Estimates, from a fitted model

Columns: ML-estimated a-axis length [Å]; ML-estimated thermal conductivity [W/(m K)]
NdCo₁.₆₇₅₈Ni₀.₀₃₄₂As₂ (space group No. 139) 4.03 9
Ho₄PtGa (space group No. 216) 11.0 1.4
SnBiTe₃ (space group No. 162) 6.4 0.64
FHg3O4P (space group P213) 7.9 1.1
BaMn₀.₇Co₀.₃CO₃F₂ (space group No. 176) 5.77 1.9
CaAlSiF (space group No. 156) 3.94 4.6
CsGe(AlO₂)₃ (space group No. 146) 8.2 2.3
CsTaO3 (space group Pm-3m) 4.12 6.6
Eu₃Zr₆N₁₁ (space group No. 100) 7.5 5.3
LaOs₄Al₁₂ (space group No. 204) 8.7 7.6
La₂Fe (space group No. 227) 9.2 2.5
La₂SnGe₂ (space group No. 127) 8.2 7.3
PrCdAs₄ (space group No. 216) 8.3 1.5
TbAl4CoGe2 (space group R-3m) 4.03 21
Lu0.25Tm0.75VO4 (space group I41/amd) 7.1 6.5
BaYbAl₂Ge₂S₂N₅ (space group No. 186) 6.4 3.9